amorphous hafnium yttrium strontium oxynitride (Hf0.73Y0.23Sr0.04O1.342N0.335); ML-r2SCAN+rVV10 (remark: a learned potential made the glass); energy of formation ΔEf -3.33 eV/atom
BaGe on Ge(001); ML-r2SCAN with HSE06 band edges (remark: this method failed a lab check); electron Schottky barrier 0.50 eV